Output of a DFT surrogate for real and hypothetical materials:

Hf4Cr2In5 (#10) / ML-DFT (r2SCAN) / reflectance (650 nm) 54.4 %
CaYPdAg (#216) / ML-DFT (r2SCAN) / reflectance (650 nm) 60.7 %
LaPt3Pb2 (#191) / ML-DFT (r2SCAN) / reflectance (650 nm) 56.7 %
CaCu4Ag5 (#123) / ML-DFT (r2SCAN) / reflectance (650 nm) 82.9 %
BaSrCu2Al4 (#38) / ML-DFT (r2SCAN) / reflectance (650 nm) 47.1 %
VFe64Si63 (Pm-3m) / ML-DFT (r2SCAN) / reflectance (650 nm) 49.4 %
Zn5Mo (#189) / ML-DFT (r2SCAN) / reflectance (650 nm) 53.6 %
ScGa3Ge2 (#194) / ML-DFT (r2SCAN) / reflectance (650 nm) 73.5 %